Note: every value here is a machine-learned estimate of the named method's result; none was calculated or measured. Some random noise has been added.

Our surrogate r2SCAN estimate of the work of separation for the Bi(0001)/Mo2C(111) (ζ-Fe2N structure) boundary decorated with 5.4e14 F atoms per square centimetre (remark: not checked against measurements) is 0.3 J/m2.
What does surrogate r2SCAN+rVV10 give for the film-substrate work of separation (including relaxation, with the impurity remaining on the surface where it is more stable) of the Sb(0001)/B-ended aluminium diboride-type HfB2(0001) stack with 9.8 atoms of N per square nanometre between the layers (remark: this method has passed no lab check, and failed one on pairs that react)? 0.39 J/m².
Surrogate r2SCAN+rVV10 predicts the impurity-modified work of separation for Pt(001) on Li-ended γ-LiAlO2-type LiAlO2(101) with N impurities at 2.4e14 cm⁻² between them (remark: this method failed a lab check: a work of adhesion's change between two substrates) to be 0.8 J/m².
Within the surrogate r2SCAN approximation, the work of separation (relaxed separated slabs minus the joined interface, per unit area, with the impurity on its preferred side) for a layer of Sc(0001) on a substrate of VB(101) (CrB structure) with O at a coverage of 1.29 ML sandwiched between them (remark: not checked against measurements) takes the value 2.12 J/m2.
Our surrogate r2SCAN estimate of the relaxed work of separation for the CuPd(110)/zircon-type YVO4(100) junction incorporating 1/2 ML of Ti (remark: not checked against measurements) is about 2.08 J/m².
For a layer of CuAu(101) on a substrate of Zr-ended ZrB2(0001) (aluminium diboride structure) with 6.4e14 S atoms per square centimetre sandwiched between them (remark: this method has passed no lab check, and failed one on pairs that react), we find the surrogate r2SCAN+rVV10 work of separation (relaxed, with the impurity staying on whichever surface gives the lower energy) to be 1.0 J/m².
At the surrogate r2SCAN+rVV10 level, the relaxed separation energy per unit area for a film of NiAl(110) on HfSi2(101) (C49 structure) with Cl at a dose of 9.4e14 cm^-2 at the interface (remark: this method has passed no lab check, and failed one on pairs that react) is about 1.1 J/m².
We consider the Os(0001)/Nb2O5(111) (B-type pentoxide structure) boundary decorated with 6.0 atoms/nm² of H (remark: not checked against measurements), for which the surrogate r2SCAN relaxed work of adhesion is about 0.8 J/m².
With the surrogate r2SCAN+rVV10 functional, the work of separation for the Bi(0001)/Pd2Si(10-11) (Fe2P structure) interface after the addition of 9.4 atoms of F per square nanometre (remark: this method has passed no lab check, and failed one on pairs that react) works out to 0.6 J/m2.
This section concerns the In(101)/Al-ended Ta2AlC(0001) (211 MAX structure) interface with 7.2 atoms/nm² of F (remark: this method has passed no lab check, and failed one on pairs that react), whose work of separation after relaxation in surrogate r2SCAN+rVV10 is about 1.2 J/m2.
If surrogate r2SCAN+rVV10 is used for Pd(111) deposited over F at a dose of 2.0e14 cm^-2 on BaO-ended BaSnO3(001) (cubic perovskite structure) (remark: this method failed a lab check: a work of adhesion's change between two substrates), the resulting relaxed work of separation (cost per unit area of detaching the film, with the impurity on the more favourable face) is about 0.7 J/m2.
At the surrogate r2SCAN level, the relaxed interfacial work of separation for Cd(0001)/CoSi(110) (FeSi structure) with 0.82 ML of C between film and substrate (remark: not checked against measurements) is 0.4 J/m2.
Property: film-substrate work of separation (including relaxation, with the impurity remaining on the surface where it is more stable); system: the interface between Ru(0001) and TaN(11-20) (ε-TaN structure) containing 4.8e14 atoms/cm² of C (remark: not checked against measurements); surrogate r2SCAN value: about 1.36 J/m2.
The surrogate r2SCAN result for the interfacial work of separation of the Ir(111)/anti-CdI2-type Ta2C(0001) stack with S at a dose of 1.7e14 cm^-2 between the layers (remark: not checked against measurements) is about 4.02 J/m².
Turning to W(110) on Pd2Si(10-11) (Fe2P structure) with 11.7 atoms of C per square nanometre where the two meet (remark: not checked against measurements), the surrogate r2SCAN relaxed separation energy per unit area amounts to about 1.76 J/m2.
The predicted impurity-modified work of separation for Si2N2O(110) (sinoite structure) covered first with 1/2 ML of Cr and then with Pd(111) (remark: this method failed its lab check), using surrogate r2SCAN+rVV10, is 2.70 J/m2.
